Estimates for ideal, clean interfaces

Crystal & Functional & Remark & Work of separation [J/m²] \\
\hline
NaHoS$_{2}$(0001) (R$\bar{3}$m)/RbTmO$_{2}$(0001) (R$\bar{3}$m) & estimated r²SCAN+rVV10 & - & 1 \\
Pmmn Cu3Ge(001) on Pnna GeAsSe(001) & estimated r²SCAN+rVV10 & this method failed a lab check: work of separation & 0.63 \\
Pnma BaCu2S2(101) on I4/mmm La2O2Te(101) & estimated r²SCAN+rVV10 & - & 0.88 \\
NdMg$_{2}$(110) (Fd$\bar{3}$m)/silver aluminum telluride (110) (I$\bar{4}$2d) & estimated r²SCAN+rVV10 & this method failed a lab check: work of separation & 1.56 \\
Pt$_{2}$Ge(10$\bar{1}$0) (P$\bar{6}$2m)/BaAgSb(0001) (P6$_{3}$/mmc) & estimated r²SCAN+rVV10 & this method failed a lab check: work of separation & 1.06 \\
Pnma PtGe(001) on Fm-3m NdS(100) & estimated r²SCAN+rVV10 & - & 1.58 \\
Ho$_{2}$O$_{2}$Se(01$\bar{1}$1) (P$\bar{3}$m1)/titanium dioxide (100) (P4$_{2}$/mnm) & estimated r²SCAN+rVV10 & - & 0.84 \\
Cu$_{3}$Au(100) (Pm$\bar{3}$m)/YAg(100) (Pm$\bar{3}$m) & estimated r²SCAN+rVV10 & - & 3.39 \\